Estimated by a model fitted to DFT

RuAl (110)–V-terminated V2AlC (0001) (211 MAX structure) interface
functional: ML-estimated r2SCAN+rVV10
remark: this method has passed no lab check, and failed one on pairs that react
work of separation: 5.22 J/m²

Sc (0001)–ZnGa2O4 (001) (spinel structure) interface
functional: ML-estimated r2SCAN+rVV10
remark: this method failed a lab check: a work of adhesion's change between two substrates
work of separation: 3.22 J/m²

P21/m HfSe3(001) on P63mc InN(10-10)
functional: ML-estimated r2SCAN+rVV10
work of separation: 0.53 J/m²

Sn(100) on N-ended Ti3AlN(001) (antiperovskite structure)
functional: ML-estimated r2SCAN+rVV10
remark: this method has passed no lab check, and failed one on pairs that react
work of separation: 2.01 J/m²

YTaO4 (001)/CaO (100)
functional: ML-estimated r2SCAN+rVV10
work of separation: 1.02 J/m²

Pm-3m LaB6(111) on P63/mmc NbSe2(0001)
functional: ML-estimated r2SCAN+rVV10
work of separation: 0.87 J/m²

Ba3SiO5 (001)/TaON (100)
functional: ML-estimated r2SCAN+rVV10
work of separation: 1.59 J/m²

TaC (100)/HfB2 (0001)
functional: ML-estimated r2SCAN+rVV10
work of separation: 4.23 J/m²

HgIn (11-20)/Pt3Si (11-1)
functional: ML-estimated r2SCAN+rVV10
work of separation: 2.28 J/m²

InP (110)/Cs2O (0001)
functional: ML-estimated r2SCAN+rVV10
work of separation: 0.32 J/m²

Pm-3m RuAl(110) on I4/mmm MoSi2(001)
functional: ML-estimated r2SCAN+rVV10
work of separation: 4.12 J/m²

ZnSiAs2 (110)/La2Zr2O7 (110)
functional: ML-estimated r2SCAN+rVV10
work of separation: 0.86 J/m²

PaIr3 (100)/BaMoO4 (101)
functional: ML-estimated r2SCAN+rVV10
remark: this method failed a lab check: work of separation
work of separation: 1.14 J/m²

YGe (010)/Ni2B (110)
functional: ML-estimated r2SCAN+rVV10
work of separation: 3.31 J/m²

CdTe (100)/TbNiSb (100)
functional: ML-estimated r2SCAN+rVV10
work of separation: 1.36 J/m²

InGaN2 (100) [wurtzite (11-20)]/SiS2 (010)
functional: ML-estimated r2SCAN+rVV10
work of separation: 0.45 J/m²

F-43m NiMnSb(100) on R-3m KNdTe2(10-14)
functional: ML-estimated r2SCAN+rVV10
remark: this method failed a lab check: work of separation
work of separation: 1.18 J/m²

Fm-3m Rh(100) on P-3m1 Ge2As2Te5(0001)
functional: ML-estimated r2SCAN+rVV10
remark: this method failed a lab check: work of separation
work of separation: 2.25 J/m²

BaAg5 (10-10)/TaSb2 (20-1)
functional: ML-estimated r2SCAN+rVV10
work of separation: 1.64 J/m²

NaCl (100)/RuS2 (100)
functional: ML-estimated r2SCAN+rVV10
work of separation: 0.6 J/m²

cubic LaAlO3 (110)/GdAlO3 (100)
functional: ML-estimated r2SCAN+rVV10
work of separation: 3.68 J/m²

HfN (100)/IrF3 (10-11)
functional: ML-estimated r2SCAN+rVV10
remark: this method failed a lab check: work of separation
work of separation: 4.04 J/m²

P4/mmm NbIr(100) on C2/m Gd3BiO3(100)
functional: ML-estimated r2SCAN+rVV10
remark: this method failed a lab check: work of separation
work of separation: 2.88 J/m²

Co2MnSn (100)/IrO2 (110)
functional: ML-estimated r2SCAN+rVV10
work of separation: 3.67 J/m²

ScAs (100)/AlGaAs2 (100) [zincblende (110)]
functional: ML-estimated r2SCAN+rVV10
remark: this method failed a lab check: work of separation
work of separation: 1.05 J/m²

ErMg (111)/Rh (111)
functional: ML-estimated r2SCAN+rVV10
work of separation: 4.18 J/m²

NbAu2 (10-10)/Mo3Ge (100)
functional: ML-estimated r2SCAN+rVV10
work of separation: 5.07 J/m²

Pb (001)–NaCl (110) (rock salt structure) interface
functional: ML-estimated r2SCAN+rVV10
remark: this method failed a lab check: a work of adhesion's change between two substrates
work of separation: 0.28 J/m²

TiH2 (101)/rhombohedral Al2O3 (0001)
functional: ML-estimated r2SCAN+rVV10
remark: this method failed a lab check: work of separation
work of separation: 0.79 J/m²

PdTe (0001)/NaN3 (01-12)
functional: ML-estimated r2SCAN+rVV10
remark: this method failed a lab check: work of separation
work of separation: 0.46 J/m²

LiTl (110)/CuInSe2 (101)
functional: ML-estimated r2SCAN+rVV10
remark: this method failed a lab check: work of separation
work of separation: 1.09 J/m²

CdCN2 (01-12)/TiNiSn (110)
functional: ML-estimated r2SCAN+rVV10
work of separation: 1.64 J/m²